{"compound": "GaAs0.3125Sb0.6875/Al0.125Ga0.875As0.875Sb0.125 on GaAs(110)", "method": "ML-HSE06 + SOC", "remark": "this method failed a lab check", "VBO (GaAs0.3125Sb0.6875 relative to Al0.125Ga0.875As0.875Sb0.125) [eV]": 0.74}
{"compound": "Ga0.1875Al0.8125N/In0.0625Al0.1875Ga0.75N heterostructure, pseudomorphic on ZnO(0001)", "method": "ML-HSE06 + SOC", "remark": "this method failed a lab check", "VBO (Al0.8125Ga0.1875N relative to In0.0625Al0.1875Ga0.75N) [eV]": -0.29}